fcc Pt(100) deposited on cubic BaTe(100)
functional: ML-r2SCAN+rVV10 with HSE06 band edges
remark: this method failed a lab check
φ$_{Bn}$: 0.62 eV

cubic TiN(100) deposited on cubic RuSi(110)
functional: ML-r2SCAN+rVV10 with HSE06 band edges
remark: this method failed a lab check
φ$_{Bn}$: 0.50 eV

Pm-3m TbZn(110) on I-4m2 KGa3(112)
functional: ML-r2SCAN+rVV10 with HSE06 band edges
remark: this method failed a lab check; 4f levels left out
φ$_{Bn}$: 0.34 eV

Cmc21 WP2(010) on F-43m AlSb(100), fit 2
functional: ML-r2SCAN+rVV10 with HSE06 band edges
remark: this method failed a lab check
φ$_{Bn}$: 1.04 eV

cubic YPd$_{3}$(100) deposited on trigonal La$_{2}$O$_{3}$(0001)
functional: ML-r2SCAN+rVV10 with HSE06 band edges
remark: this method failed a lab check
φ$_{Bn}$: 2.04 eV

L12 VIr$_{3}$(110) deposited on cubic ZnSe(110)
functional: ML-r2SCAN+rVV10 with HSE06 band edges
remark: this method failed a lab check
φ$_{Bn}$: 0.78 eV

Im-3m Nb(110) on Fm-3m Rb2Te(111)
functional: ML-r2SCAN+rVV10 with HSE06 band edges
remark: this method failed a lab check
φ$_{Bn}$: 0.04 eV

orthorhombic YSi(111) deposited on hexagonal MoTe$_{2}$(0001)
functional: ML-r2SCAN+rVV10 with HSE06 band edges
remark: this method failed a lab check
φ$_{Bn}$: 0.26 eV